Output of a DFT surrogate for real and hypothetical materials (not simulated directly)

Ag<sub>3</sub>VSe<sub>4</sub>(100) slab [P-43m] by ML-DFT-r2SCAN -> ionization potential (IP) 4.35 eV
Ba2GaVN4 [Cmc21], (310) surface by ML-DFT-r2SCAN -> ionization potential (IP) 2.87 eV